Properties predicted by machine learning for known or invented materials

With ML-r2SCAN+rVV10, we obtain for glassy Sn₀.₇Ba₀.₂₆W₀.₀₄O₁.₇₈ (remark: a learned potential made the glass) a density of 6.10 g/cc.
With ML-r2SCAN+D3, we obtain for non-crystalline Si24Sb31Se45 (at.%) (remark: a learned potential made the glass) an estimated band gap (tail states excluded) of 1.46 eV.
Calculations on orthorhombic Ti2PoO6 (Cmm2) with ML-r²SCAN yield an electronic part of the relative permittivity (ε_el) of 6.44.
With ML-r²SCAN, we obtain for ZrO2 with an Au3Os metal gate (remark: a learned potential made the glass; this method failed a lab check) an eWF of 4.70 eV.
Calculations on rhombohedral BaEuCo2SiC (R-3) with ML-r²SCAN yield a modulus of elasticity in shear of 31.5 GPa.
With ML-r2SCAN+U, we obtain for SrCoS2 (P3121) an electron effective mass m* of 5.1 m_0.
With ML-r²SCAN, we obtain for Be on top of H-terminated diamond(110) an interfacial energy of 0.96 J/m^2.
Calculations on a-W91Ca9 (at.%) with ML-r²SCAN (remark: a learned potential made the glass; the modulus is about 15% above a fully relaxed glass's) yield a Young's modulus of elasticity of 160 GPa.
With ML-r²SCAN, we obtain for a neutral missing Cr atom in cubic MoCr4Ru (F-43m) (at the Cr-rich extreme) a defect formation energy of 1.67 eV.
With ML-r2SCAN+rVV10, we obtain for rhombohedral LiYS2 (R-3m) an estimated energy gap of 2.35 eV.
Calculations on InAs/In0.875Ga0.125P on GaAs(110) with ML-HSE06 + SOC (remark: this method failed a lab check) yield an E_c(In0.875Ga0.125P) - E_c(InAs) of 0.53 eV.
Calculations on cubic RbAgGeF6 (F-43m) with ML-HSE06 yield an estimated energy gap of 5.00 eV.
Calculations on amorphous Ta77Cu23 with ML-r²SCAN (remark: a learned potential made the glass; the modulus is about 15% above a fully relaxed glass's) yield a Young's modulus of elasticity of 132 GPa.
Calculations on cubic ordered Ga0.875Al0.125Sb (F-43m) with ML-DD-RSH-CAM with spin-orbit coupling yield an estimated energy gap of 0.76 eV.
Calculations on the (0001) face of rhombohedral FeN (R3m) with ML-rev-vdW-DF2 yield a surface energy per unit area of 1.85 J/m^2.
Calculations on monoclinic Na4AcLu2BiTe8 (P2/m) with ML-HSE06 yield an estimated energy gap of 2.20 eV.